Formula, Method, Grain-boundary segregation free energy ΔG_seg [eV]
I impurity in Pt at T = 600 K, ML-DFT-r2SCAN, -1.0
Mg in Ag at 550 K, ML-DFT-r2SCAN, -0.1